| Formula | Functional | Schottky barrier height for electrons [eV] |
|---|---|---|
| corundum-type In2O3 (0001) covered by Tl (0001) | ML-r2SCAN+rVV10 with HSE06 band edges | -0.3 |
| CuAu(101) on WO3(010) (monoclinic tungsten trioxide structure) | ML-r2SCAN+rVV10 with HSE06 band edges | 0.1 |